Surrogate-model predictions

ScB$_{2}$ (0001)/NiMnSb (111) interface by ML-r²SCAN+rVV10 => ideal work of separation 4.35 J/m^2